Correction: the ML-estimated Debye temperature θ_D of HoGa9.4Cu2.6 is 317 K.
The room-temperature ML-estimated Debye temperature of Ge5Pr2S3 is 260 K.
F | ML-estimated Debye temperature θ_D | 198 K
Short answer: ML-estimated Debye θ of Ca0.68Sr0.32Co1.9As2 is 303 K.